{"compound": "CuNbTe2", "space_group": "P21/m", "method": "ML-DFT-r2SCAN", "bulk modulus [GPa]": 72}
{"compound": "K4CuWO6", "space_group": "P-1, triclinic", "method": "ML-r2SCAN+U", "bulk modulus [GPa]": 49.7}
{"compound": "Sr4NiGa3", "space_group": "Pmm2, orthorhombic", "method": "ML-DFT-r2SCAN", "bulk modulus [GPa]": 31.6}
{"compound": "Y2HfN3", "space_group": "I4/mmm, tetragonal", "method": "ML-DFT-r2SCAN", "bulk modulus [GPa]": 203}
{"compound": "Hf6Zr6Co5Ni2Ge5", "space_group": "Pmmm, orthorhombic", "method": "ML-DFT-r2SCAN", "bulk modulus [GPa]": 143}
{"compound": "NbNi6Zn", "space_group": "Fm-3m, cubic", "method": "ML-DFT-PBEsol", "bulk modulus [GPa]": 220}
{"compound": "MgRuCl6", "space_group": "P-31m, trigonal", "method": "ML-r2SCAN+rVV10", "bulk modulus [GPa]": 19.5}
{"compound": "CaSc8As4Se6", "space_group": "Cmcm", "method": "ML-DFT-r2SCAN", "bulk modulus [GPa]": 75}
{"compound": "TmRu2", "space_group": "P63/mmc", "method": "ML-DFT-r2SCAN", "bulk modulus [GPa]": 191}
{"compound": "Mg6Al3Ag6AsS16", "space_group": "I-42m", "method": "ML-DFT-r2SCAN", "bulk modulus [GPa]": 59}
{"compound": "Zn2Cr5GaNi3Ge5", "space_group": "P21/c, monoclinic", "method": "ML-DFT-r2SCAN", "bulk modulus [GPa]": 112}
{"compound": "Cd2SI6", "space_group": "Fddd, orthorhombic", "method": "ML-r2SCAN+rVV10", "bulk modulus [GPa]": 14.9}
{"compound": "Au3SbSe2", "space_group": "Immm", "method": "ML-r2SCAN+rVV10", "bulk modulus [GPa]": 83}
{"compound": "CoAl5(BO3)6", "space_group": "P321, trigonal", "method": "ML-DFT-r2SCAN", "bulk modulus [GPa]": 237}
{"compound": "AlPd9Pt3", "space_group": "P3m1, trigonal", "method": "ML-DFT-r2SCAN", "bulk modulus [GPa]": 200}
{"compound": "CaLa3Al7Ga2Cu", "space_group": "Pm, monoclinic", "method": "ML-DFT-r2SCAN", "bulk modulus [GPa]": 67}